Machine-learning estimates, not calculations

When Mn$_\text{i}$ migration in gallium nitride (q = +1) is calculated with estimated DFT-r2SCAN, the migration barrier is 1.15 eV.
When the Si$_\text{i}$-Si$_\text{i}$ associate in zinc-blende SiGe in F$\bar{4}$3m (long-range-ordered alloy) is calculated with ML-predicted DFT-HSE06, the pair binding energy (positive if bound) for p-type limit, E$_{F}$ = E$_{v}$ is 0.56 eV.
We ran ML-DFT-HSE06 on the F$_\text{O}$-Nb$_\text{Al}$ associate in α-alumina in R$\bar{3}$c and found that its pair binding energy (positive if bound) for F$_\text{O}$ (q = -1) + Nb$_\text{Al}$ (q = -2) ⇌ (F$_\text{O}$-Nb$_\text{Al}$) (q = -3) is 2.34 eV.
When Te migration by the interstitial mechanism in GaP in F-43m (zinc-blende, charge -2) is calculated with surrogate DFT-r2SCAN, the migration barrier is 1.12 eV.
When the Mn$_\text{i}$-Na$_\text{i}$ associate in silicon is calculated with surrogate DFT-HSE06 (remark: shallow levels aren't counted), the trap depth E$_{c}$ − E$_{t}$ (+/0) is 0.08 eV.
When Be on Ti's site next to interstitial Be in anatase TiO2 in I41/amd is calculated with ML-estimated DFT-HSE06 (remark: shallow levels aren't counted), the trap level E$_{t}$ − E$_{v}$ (3+/2+) is 0.5 eV.
When Hf on Zn's site next to a vacancy of Zn in zinc-blende ZnSe in F-43m is calculated with ML-DFT-HSE06 (remark: shallow levels aren't counted), the trap level E$_{t}$ − E$_{v}$ (2+/+) is 0.03 eV.
When the Cu$_\text{Si}$-Hf$_\text{i}$ associate in zircon-type hafnium silicate is calculated with estimated DFT-HSE06 (remark: shallow levels aren't counted), the trap level E$_{t}$ − E$_{v}$ (-/2-) is 6.59 eV.
When the Ca$_\text{Ga}$-Ge$_\text{Ga}$ associate in gallium arsenide is calculated with ML-DFT-HSE06, the pair binding energy (positive if bound) for p-type limit, E$_{F}$ = E$_{v}$ is 0.32 eV.
When the Na$_\text{Zn}$-P$_\text{O}$ associate in zinc oxide is calculated with ML-DFT-HSE06 (remark: shallow levels aren't counted), the trap level E$_{t}$ − E$_{v}$ (0/-) is 1.67 eV.
When migration of the Sb$_\text{Cd}$–V$_\text{Cd}$ pair in cadmium telluride (q = -1) is calculated with surrogate DFT-r2SCAN, the migration barrier is 1.38 eV.
We ran ML-DFT-HSE06 on the Cu$_\text{i}$-H$_\text{i}$ associate in zinc-blende boron arsenide (remark: shallow levels aren't counted) and found that its trap level E$_{t}$ − E$_{v}$ (+/0) is 0.1 eV.
When the Be$_\text{Si}$-Ca$_\text{Si}$ associate in low quartz (silica) is calculated with ML-DFT-HSE06 (remark: shallow levels aren't counted), the trap level E$_{t}$ − E$_{v}$ (0/-) is 2.67 eV.
When the Be$_\text{Ga}$-Mg$_\text{Ga}$ associate in gallium antimonide is calculated with ML-estimated DFT-HSE06, the pair binding energy (positive if bound) for Be$_\text{Ga}$ (q = -1) + Mg$_\text{Ga}$ (q = -1) ⇌ (Be$_\text{Ga}$-Mg$_\text{Ga}$) (q = -2) is -0.21 eV.
When Mo on In's site next to interstitial H in bixbyite In2O3 in Ia-3 is calculated with estimated DFT-HSE06, the pair binding energy (positive if bound) for Mo$_\text{In}$ (q = +2) + H$_\text{i}$ (q = +1) ⇌ (Mo$_\text{In}$-H$_\text{i}$) (q = +3) is -0.63 eV.
We ran ML-predicted DFT-HSE06 on the Nb$_\text{Hf}$-Li$_\text{i}$ associate in o-hafnium oxide in Pca2$_{1}$ and found that its pair binding energy (positive if bound) for Nb$_\text{Hf}$ (q = -2) + Li$_\text{i}$ (q = -1) ⇌ (Nb$_\text{Hf}$-Li$_\text{i}$) (q = -3) is 0.92 eV.